A fitted model's guesses for real and hypothetical materials (not calculations):

Formula	Symmetry	Theory	Remark	Ionization potential [eV]
Mn3O2S (11-2)	No. 12	ML-r2SCAN+U	-	4.60
beta-RbNdMo2O8 (111)	-	ML-r2SCAN+rVV10	4f levels left out	7.19